Approximate values from a learned model

With ML-r2SCAN+rVV10 with HSE06 band edges, we obtain for Ag(001) in contact with ZnTiO$_3$(10−14) (ilmenite type) an n-type barrier height of 1.17 eV.
With ML-r2SCAN+rVV10 with HSE06 band edges, we obtain for Pb(001) in contact with LaScO$_3$(010) (orthorhombic perovskite type) an n-type barrier height of 2.67 eV.
With ML-r2SCAN+rVV10 with HSE06 band edges, we obtain for Au(001) in contact with LiGaO$_2$(100) (β-NaFeO2 type) an n-type barrier height of 2.34 eV.
With ML-r2SCAN+rVV10 with HSE06 band edges, we obtain for Fe(110) in contact with Ta$_2$O$_5$(110) (B-type pentoxide type) an n-type barrier height of 1.26 eV.
With ML-r2SCAN+rVV10 with HSE06 band edges, we obtain for Sb(0001) in contact with Al$_2$O$_3$(100) (β-gallia structure) an n-type barrier height of 3.10 eV.
With ML-r2SCAN+rVV10 with HSE06 band edges, we obtain for Re(0001) in contact with WO$_3$(−101) (monoclinic tungsten trioxide type) an n-type barrier height of 0.04 eV.
Calculations on Pt$_3$Sn(111) in contact with Li$_2$O(110) (antifluorite type) with ML-r2SCAN+rVV10 with HSE06 band edges yield an n-type barrier height of 4.00 eV.
Calculations on Ir(111) in contact with La$_2$SiO$_5$(100) (X1 oxyorthosilicate type) with ML-r2SCAN+rVV10 with HSE06 band edges yield an n-type barrier height of 3.47 eV.
Calculations on Co(0001) on Na2O(111) (antifluorite structure) with ML-r2SCAN+rVV10 with HSE06 band edges yield an n-type barrier height of 2.55 eV.
Calculations on Ga(010) in contact with YAlO$_3$(010) (orthorhombic perovskite type) with ML-r2SCAN+rVV10 with HSE06 band edges yield an n-type barrier height of 3.59 eV.
With ML-r2SCAN+rVV10 with HSE06 band edges, we obtain for Zr(0001) in contact with Ti-terminated PbTiO$_3$(100) (tetragonal perovskite type) an n-type barrier height of 0.26 eV.
Calculations on Ni(001) on Li3PO4(010) (lithiophosphate structure) with ML-r2SCAN+rVV10 with HSE06 band edges yield an n-type barrier height of 4.11 eV.
With ML-r2SCAN+rVV10 with HSE06 band edges, we obtain for Cr(110) in contact with B$_2$O$_3$(01−11) (trigonal boria type) an n-type barrier height of 3.23 eV.
Calculations on Re(0001) in contact with Y$_2$Si$_2$O$_7$(111) (thortveitite type) with ML-r2SCAN+rVV10 with HSE06 band edges yield an n-type barrier height of 2.35 eV.
With ML-r2SCAN+rVV10 with HSE06 band edges, we obtain for Cu3Au(111) on Sr-ended SrHfO3(010) (orthorhombic perovskite structure) an n-type barrier height of 2.83 eV.
With ML-r2SCAN+rVV10 with HSE06 band edges, we obtain for Al$_3$Sc(111) in contact with LaScO$_3$(001) (orthorhombic perovskite type) an n-type barrier height of 1.80 eV.
Calculations on Ni(111) in contact with La-terminated La$_2$SiO$_5$(010) (X1 oxyorthosilicate type) with ML-r2SCAN+rVV10 with HSE06 band edges yield an n-type barrier height of 2.52 eV.
With ML-r2SCAN+rVV10 with HSE06 band edges, we obtain for TiN(001) in contact with AlF$_3$(01−12) (rhombohedral trifluoride type) an n-type barrier height of 1.53 eV.
With ML-r2SCAN+rVV10 with HSE06 band edges, we obtain for Re(0001) on HfO2(001) (tetragonal zirconia structure) an n-type barrier height of 2.01 eV.
Calculations on Cd(0001) in contact with LaPO$_4$(001) (monazite type) with ML-r2SCAN+rVV10 with HSE06 band edges yield an n-type barrier height of 2.84 eV.
With ML-r2SCAN+rVV10 with HSE06 band edges, we obtain for Pd(001) on TiO2(100) (rutile structure) an n-type barrier height of 0.47 eV.
Calculations on Ta(110) on BaF2(111) (fluorite structure) with ML-r2SCAN+rVV10 with HSE06 band edges yield an n-type barrier height of 2.36 eV.
With ML-r2SCAN+rVV10 with HSE06 band edges, we obtain for TiAl(101) on HfGeO4(001) (scheelite structure) an n-type barrier height of 1.68 eV.
Calculations on Cr(110) in contact with K-terminated KMgF$_3$(001) (cubic perovskite type) with ML-r2SCAN+rVV10 with HSE06 band edges yield an n-type barrier height of 4.28 eV.
Calculations on Mg(0001) in contact with AlN(10−10) (wurtzite type) with ML-r2SCAN+rVV10 with HSE06 band edges yield an n-type barrier height of 2.61 eV.
With ML-r2SCAN+rVV10 with HSE06 band edges, we obtain for TiAl(101) in contact with AlPO$_4$(10−12) (berlinite type) an n-type barrier height of 2.55 eV.
With ML-r2SCAN+rVV10 with HSE06 band edges, we obtain for Rh(001) in contact with In$_2$O$_3$(11−20) (corundum structure) an n-type barrier height of -0.25 eV.
Calculations on Zn(0001) on ThO2(110) (fluorite structure) with ML-r2SCAN+rVV10 with HSE06 band edges yield an n-type barrier height of 2.75 eV.
With ML-r2SCAN+rVV10 with HSE06 band edges, we obtain for Pb(001) in contact with BaWO$_4$(001) (scheelite type) an n-type barrier height of 2.06 eV.
Calculations on Cu(111) on LiF(001) (rock salt structure) with ML-r2SCAN+rVV10 with HSE06 band edges yield an n-type barrier height of 6.43 eV.
Calculations on Os(0001) in contact with CaTiO$_3$(100) (orthorhombic perovskite type) with ML-r2SCAN+rVV10 with HSE06 band edges yield an n-type barrier height of 0.33 eV.
With ML-r2SCAN+rVV10 with HSE06 band edges, we obtain for NiAl(110) in contact with LaInO$_3$(001) (orthorhombic perovskite type) an n-type barrier height of 1.27 eV.